Approximate values from a learned model for possibly hypothetical materials (not simulated directly)

[ML-DFT (r2SCAN)] B19.4P10.1Y6.5O64 glass (remark: a learned potential made the glass): static k value = 6.0
[ML-DFT (r2SCAN)] a-(In2O3)0.527(HfO2)0.229(ZnO)0.153(SnO2)0.092 (remark: a learned potential made the glass): static k value = 17
[ML-DFT (r2SCAN)] amorphous Zr86Ti11Ta3 oxide (remark: a learned potential made the glass): static k value = 24
[ML-DFT (r2SCAN)] amorphous Ge22Te52S26 (remark: a learned potential made the glass): static k value = 17
[ML-DFT (r2SCAN)] a-(SnO2)0.54(GeO2)0.34(ZnO)0.12 (remark: a learned potential made the glass): static k value = 12
[ML-DFT (r2SCAN)] a-(ZrO2)0.667(HfO2)0.212(La2O3)0.058(TiO2)0.063 (remark: a learned potential made the glass): static k value = 23
[ML-DFT (r2SCAN)] a-(Al2O3)0.77(ZrO2)0.159(TiO2)0.071 (remark: a learned potential made the glass): static k value = 10
[ML-DFT (r2SCAN)] a-Sb45P6Se49 (remark: a learned potential made the glass): static k value = 31